ZnGa5Mo4 in P4/mmm was studied in ML-r2SCAN, where its ωp equals 4.7 eV.
Within ML-r²SCAN+rVV10, Zr4SrTe8 in C2/m is found to have an ωp of 2.5 eV.
Sn4La12Te5As6Se5 in P63mc was studied in ML-r²SCAN+rVV10, where its ωp equals 1.1 eV.
Within ML-r2SCAN, Pt2Pd4Ir2Nb in Immm is found to have an ωp of 4.4 eV.
Within ML-r2SCAN, GaRhTi in P-62m is found to have an ωp of 1.9 eV.
Ga2AuLa6 in C2/m was studied in ML-r2SCAN, where its ωp equals 2.4 eV.
NiMo5Si2 in P-4m2 was studied in ML-r2SCAN, where its ωp equals 3.6 eV.
Rh2CaSrN2 in P-3m1 was studied in ML-r2SCAN, where its ωp equals 5.4 eV.
Ga4Pt in Im-3m was studied in ML-r2SCAN, where its ωp equals 5.5 eV.
Within ML-r2SCAN, Fe3V2 in I4/mmm is found to have an ωp of 4.3 eV.
Co7Te29Mo7Pt in R-3m was studied in ML-r²SCAN+rVV10, where its ωp equals 1.1 eV.
Within ML-r2SCAN, Te5PtW6 in Cmmm is found to have an ωp of 2.1 eV.